Rough figures, taken from calculations and perturbed at random.

The segregation energy relative to bulk silicon for H (interstitial) at the boundary between the Si<sub>0.75</sub>Ge<sub>0.25</sub> layer and the underlying Si(110) (0.6×10¹⁴/cm²) (remark: the alloy is an ordered stand-in), according to approximate r2SCAN, is -0.07 eV.
For As for Si in plane 4 (site 1, with 4 Si as neighbours) at a contact of amorphous Ti0.50Si0.50 on Si, wide sample 5, we find the approximate HSE06 + SOC ΔΦ<sub>Bn</sub> to be about -0.50 eV.
[approximate r2SCAN (VASP, unrelaxed, k points: 2)] The ΔE<sub>seg</sub> (bulk reference) for substitutional P on Si site 1 of plane 5, with 4 Si nearest neighbors, in sample 1 of an amorphous Ti<sub>0.33</sub>Si<sub>0.67</sub> contact to Si is about -0.41 eV.
Evaluating the electron barrier from Gd<sub>2</sub>O<sub>3</sub> into Sc<sub>2</sub>S<sub>3</sub> for a film of Sc<sub>2</sub>S<sub>3</sub>(001) (Fddd) on Gd<sub>2</sub>O<sub>3</sub>(110) (Ia-3) (remark: 4f levels left out) with approximate r2SCAN+rVV10 with HSE06 band edges gives about -2.19 eV.
At the approximate r2SCAN+rVV10 with HSE06 band edges level, the electron barrier from MoSi<sub>2</sub>N<sub>4</sub> into SrFI for monolayer SrFI stacked on monolayer MoSi<sub>2</sub>N<sub>4</sub> is about 1.6 eV.
The approximate HSE06 binding energy for (N<sub>O</sub>-V<sub>La</sub>)[+1] from N<sub>O</sub>[+3] + V<sub>La</sub>[-2] (energy released on pairing) for the vacancy–nitrogen complex (V<sub>La</sub>–N<sub>O</sub>) in rhombohedral LaAlO<sub>3</sub> (R-3c) is 3.7 eV.
In the case of W on Hf's site next to a vacancy of Hf in HfZrO4 (Pc, an ordered alloy) (remark: W_Hf–v_Hf(-4) may not be converged; W_Hf–v_Hf can rearrange into a lower defect; v_Hf can rearrange into a lower defect; a level of W_Hf–v_Hf may be missing), the binding energy for (W<sub>Hf</sub>-V<sub>Hf</sub>)[-4] from W<sub>Hf</sub>[0] + V<sub>Hf</sub>[-4] (energy released on pairing) from approximate r2SCAN is about 0.0 eV.
Approximate HSE06 | the tin–chlorine complex (Sn<sub>Ga</sub>–Cl<sub>O</sub>) in monoclinic Ga<sub>2</sub>O<sub>3</sub> | binding energy for neutral pair from neutral constituents (energy released on pairing) | -0.57 eV
System: the zinc–beryllium complex (Zn<sub>In</sub>–Be<sub>In</sub>) in indium phosphide InP (remark: the host may rearrange around Be_In–Zn_In(0)); functional: approximate HSE06; binding energy for neutral pair from neutral constituents (energy released on pairing): about 0.2 eV.
We consider a NbPt<sub>2</sub>/AlGaN<sub>2</sub>(000-1) stack (remark: this method failed its lab check), for which the approximate r2SCAN with HSE06 band edges Φ<sub>Bp</sub> is about 2.29 eV.
